Surrogate-model predictions

With ML-r2SCAN+rVV10, we obtain for a pyrochlore Bi₂Ru₂O₇(100)/tetragonal Fe₂B(001) junction an interface separation energy of 2.4 J/m2.